Estimates, from a fitted model

# ML-estimated isotropic shear modulus [gigapascals]; ML-estimated thermal conductivity λ [W/(m K)]; ML-estimated formation enthalpy [eV per atom]; ML-estimated volume per atom V₀ [Å³]; ML-estimated bulk modulus [gigapascals]
Ba₀.₉₂Ni₄Sb₃.₁₄Sn₈.₈₆ = 40, 18.6, -0.33, 23, 83
PtF₂ = 24, 9.1, -1.2, 13.6, 106
Sr₃CoO₄ = 52, 2.77, -2.6, 15.4, 102
Sn0.5Si0.5O2 = 78, 19.6, -2.5, 11.6, 133
LiGe2BO6 = 53, 4.90, -2.2, 10.7, 87
CsDyHgS₃ = 18, 0.74, -1.5, 28, 34.1
CaSr₄O₅ (C2/m) = 61, 4.59, -3.1, 16.3, 97
ScBr3 = 10, 1.70, -2.0, 30, 15.5
Ti6VSiC4 = 140, 23.5, -0.9, 12.0, 178
Yb₆CuSn₆O₂₂ = 77, 4.06, -2.7, 12.2, 173
Ru₀.₆₁Pt₀.₃₉ = 150, 75, -0.01, 14.1, 295
FeGe₀.₄Sb₀.₆ = 45, 6.2, -0.08, 16.3, 91
Nd₃Bi₅O₁₂ = 37, 1.32, -2.2, 16.6, 71
Zn₄Ag = 31, 93, -0.07, 15.2, 85
Hf₁.₉₁Zr₀.₀₉Si = 100, 23.7, -0.79, 18.7, 142
Zn2GeH2S5 = 19, 2.42, -0.64, 19.3, 38.7